Machine-learning estimates, not calculations

- 4H-SiC, S_Si-Sn_Si associate: ML-estimated HSE06 hybrid DFT (remark: shallow levels aren't counted) ε(2+/+) − Ev 1.91 eV
- MgO, Nb_Mg-Y_Mg associate: ML-estimated HSE06 hybrid DFT Eb (positive if bound) for Nb_Mg[2+] + Y_Mg[+] ⇌ (Nb_Mg–Y_Mg)[3+] -0.75 eV
- wurtzite ZnO (P63mc), Cl on O's site next to Sb on Zn's site: estimated HSE06 hybrid DFT Eb (positive if bound) for Cl_O[+] + Sb_Zn[+] + e⁻ ⇌ (Cl_O–Sb_Zn)[+] -0.59 eV
- c-BAs, Cl_As-Mo_B associate: estimated HSE06 hybrid DFT Eb (positive if bound) for Cl_As[+] + Mo_B[0] ⇌ (Cl_As–Mo_B)[+] 1.32 eV
- diamond-cubic C (Fd-3m), vacancy-mediated sulfur diffusion on the carbon sublattice, charge state -2: ML-r2SCAN meta-GGA migration barrier 7.23 eV
- AlN, H_i-K_i associate: estimated HSE06 hybrid DFT Eb (positive if bound) for H_i[-] + K_i[+] ⇌ (H_i–K_i)[0] 0.95 eV
- diamond cubic Si (Fd-3m), Zn on Si's site next to interstitial Fe: estimated HSE06 hybrid DFT Eb (positive if bound) for EF at midgap 1.3 eV
- baddeleyite-type HfO2, W_Hf-W_Hf associate: estimated HSE06 hybrid DFT (remark: shallow levels aren't counted) ε(-/2-) − Ev 5.05 eV